Surrogate-model predictions

With surrogate r2SCAN+rVV10, we obtain for a tetragonal InGaSb₂(112) [zincblende (110)]/orthorhombic NaAlF₄(010) stack a work per unit area to separate the interface into two free surfaces of 0.19 J m-2.